# Approximate values from a learned model for possibly hypothetical materials (not simulated directly)

When zinc oxide (0001̄) with a TiRh₃ overlayer is calculated with ML-r²SCAN with HSE06 band edges (remark: this method failed a lab check), the electron barrier height is 0.16 eV.
When aluminum phosphide (110) with an AuSn overlayer is calculated with ML-r²SCAN with HSE06 band edges (remark: this method failed a lab check), the electron barrier height is 0.94 eV.